None of the values below was calculated or measured; each is a machine-learned estimate of what the named method would yield. Some random noise has been added.

Entry for a layer of Mo (110) on a substrate of NbC (001) (rock salt structure) with an amount of boron equivalent to 0.21 ML sandwiched between them (remark: this method has passed no lab check, and failed one on pairs that react): surrogate r²SCAN+rVV10 interfacial work of separation (both surfaces relaxed, impurity retained by the one that binds it more strongly) = 3.5 J m-2.
Surrogate r²SCAN+rVV10 predicts the relaxed separation energy per unit area for a film of W (110) on ZrO2 (110) (polar orthorhombic hafnia structure) with a sheet density of 1.0e15 nitrogen atoms per cm² at the interface (remark: this method failed a lab check: a work of adhesion's change between two substrates) to be 1.5 J m-2.
Next is an interface holding carbon at an areal density of 9.3 nm^-2 between Au (111) and SnO2 (110) (rutile structure) (remark: not checked against measurements), where surrogate r²SCAN puts the relaxed work of separation at 0.0 J m-2.
The table lists the surrogate r²SCAN+rVV10 work of adhesion (energy per area to part the interface into relaxed surfaces, leaving the impurity where the energy is lower) for an interface holding hydrogen at 9.6 atoms per nm² between Au (111) and La2O3 (0001) (A-type sesquioxide structure) (remark: this method failed a lab check: a work of adhesion's change between two substrates) as 0.65 J m-2.
The value we adopt for the surrogate r²SCAN+rVV10 relaxed interfacial work of separation of Sr (111) bonded to TaN-terminated Ta2N (-12-11) (ε-Fe2N structure) with phosphorus at 11.8 atoms per nm² in between (remark: this method has passed no lab check, and failed one on pairs that react) is about 2.8 J m-2.
The work of separation after relaxation for the Tl (0001)/TiC (001) (rock salt structure) stack with 0.50 ML of boron between the layers (remark: not checked against measurements), according to surrogate r²SCAN, is about 1.1 J m-2.
In surrogate r²SCAN+rVV10, the work of separation (relaxed, with the impurity staying on whichever surface gives the lower energy) associated with Sb (0001) deposited over 1.2e15 nitrogen atoms per square centimetre on Re-terminated ReB2 (0001) (rhenium diboride structure) (remark: this method has passed no lab check, and failed one on pairs that react) is 0.6 J m-2.
For Ag (001) in contact with TaSi2 (11-21) (C40 structure) across an interface containing hydrogen impurities at 1.1e15 cm⁻² (remark: not checked against measurements), the separation energy per unit area (after relaxation, impurity kept on the side that minimizes the energy) at the surrogate r²SCAN level of theory is 1.02 J m-2.
The surrogate r²SCAN result for the relaxed adhesion energy (work per area to split the interface, minimized over which surface keeps the impurity) of Mg (0001) deposited over nitrogen at 1/2 monolayer coverage on YF3 (010) (β-YF3 structure) (remark: not checked against measurements) is about 0.64 J m-2.
Note on the Ir (111)/CaWO4 (001) (scheelite structure) interface with 13.5 atoms/nm² of chlorine (remark: not checked against measurements): relaxed work of separation with surrogate r²SCAN is 0.0 J m-2.
[surrogate r²SCAN+rVV10] The interfacial work of separation for a film of NiAl (110) on Y-terminated YB2 (0001) (aluminium diboride structure) with 9.6 atoms/nm² of fluorine at the interface (remark: this method has passed no lab check, and failed one on pairs that react) is 0.24 J m-2.
For W (110) on ZrC (110) (rock salt structure) with boron at a dose of 1.1e15 cm^-2 between them (remark: this method has passed no lab check, and failed one on pairs that react), surrogate r²SCAN+rVV10 gives the relaxed film-substrate work of separation as about 4.7 J m-2.
The surrogate r²SCAN data give the relaxed work of separation for the Co (0001)/Ga2O3 (100) (β-gallia structure) stack with 7.6 atoms/nm² of hydrogen between the layers (remark: not checked against measurements) as 0.4 J m-2.
Our surrogate r²SCAN estimate of the relaxed separation energy per unit area for Sn (100) deposited over 9.0e14 fluorine atoms per square centimetre on TaSi2 (10-11) (C40 structure) (remark: not checked against measurements) is about 0.4 J m-2.
At the surrogate r²SCAN+rVV10 level, the impurity-modified work of separation for the TiN (001)/PtSi (011) (MnP structure) interface after the addition of 1.3e15 atoms/cm² of carbon (remark: this method has passed no lab check, and failed one on pairs that react) is 0.39 J m-2.
The surrogate r²SCAN result for the relaxed work of separation (impurity left on the energetically preferred surface) of Re (0001) on Hf-terminated SrHfO3 (010) (orthorhombic perovskite structure) with sulfur at a coverage of 3/4 ML trapped beneath the film (remark: not checked against measurements) is about 0.2 J m-2.
